Learned estimates of DFT results for real and hypothetical materials (not first-principles results)

Compound & Symmetry & Theory & Result \\
\hline
Al7ZnGa5Fe3Pt2 & Pmmm & ML-DFT-r2SCAN & highest plasma frequency 3.4 eV \\
Sc$_{5}$TcIn$_{4}$ & Pn$\bar{3}$ & ML-DFT-r2SCAN & mean interband ε2 from 800 to 2500 nm 32 \\
NiAl$_{2}$Te$_{4}$ & P2 & ML-r2SCAN shifted to the HSE06 gap & birefringence at long wavelengths 0.22 \\
C$_{18}$H$_{32}$Nb$_{4}$O$_{4}$ & P$\bar{1}$ & ML-r2SCAN+rVV10 & predicted least direct gap slope with log volume 0.3 eV \\
Ba3SrCo4Sn4W4O24 & Cm & ML-DFT-HSE06 & predicted least direct gap 2.3 eV \\
BaCu$_{3}$(BSe$_{3}$)$_{4}$ & R32 & ML-r2SCAN+U & lowest plasma frequency 0.8 eV \\
ordered CdTe$_{0.25}$Se$_{0.75}$ & P$\bar{4}$3m & ML-r2SCAN shifted to the HSE06 gap & onset of direct absorption at 1 per μm 1.4 eV \\
Sc$_{2}$Pt & C2/m & ML-DFT-r2SCAN & lowest plasmon 13 eV \\
Mg$_{2}$Sc$_{8}$AlGa & P4/mmm & ML-DFT-r2SCAN & lowest plasmon 13 eV \\
BaCa$_{2}$MoO$_{6}$ & R$\bar{3}$ & ML-r2SCAN shifted to the HSE06 gap & predicted onset above band gap 0.22 eV \\
RaAlF$_{5}$ & P2$_{1}$2$_{1}$2$_{1}$ & ML-r2SCAN shifted to the HSE06 gap & predicted onset above band gap 0.23 eV \\
LaNaSi & P-6m2 & ML-DFT-r2SCAN & absorption of a small sphere in water (400 to 700 nm) 14 μm²/μm³ \\
LaCoBa$_{11}$ & C2/m & ML-DFT-r2SCAN & reflectance (dip in reflectance) 50 % \\
Zr$_{4}$Al$_{12}$Zn$_{4}$Fe$_{3}$ & Cmmm & ML-DFT-r2SCAN & predicted band gap with spin-orbit coupling 0.0 eV \\
ordered BaS$_{0.75}$Se$_{0.25}$ & Pmm2 & ML-r2SCAN+rVV10 and r2SCAN & highest polar longitudinal frequency 250 cm-1 \\
TlCoF$_{4}$ & P$\bar{1}$ & ML-r2SCAN+U & largest spin moment within a sphere 3.1 μB \\